Surrogate-model predictions

With ML-predicted r2SCAN+rVV10, we obtain for Pbam Ru5Si3(100) on Fm-3m Ni(100) a work of separation of 4.47 J/m².
Calculations on cubic YPt<sub>3</sub> (110) deposited on rock-salt NaI (100) with ML-predicted r2SCAN+rVV10 (remark: this method failed a lab check: work of separation) yield a work of separation of 0.94 J/m².
Calculations on the C-terminated W<sub>2</sub>C (110)–Pt<sub>3</sub>Sn (111) interface with ML-predicted r2SCAN+rVV10 (remark: this method has passed no lab check, and failed one on pairs that react) yield a work of separation of 2.9 J/m².
Calculations on rock-salt NaH (100) deposited on tetragonal Ba<sub>2</sub>OTe (001) with ML-predicted r2SCAN+rVV10 yield a work of separation of 0.26 J/m².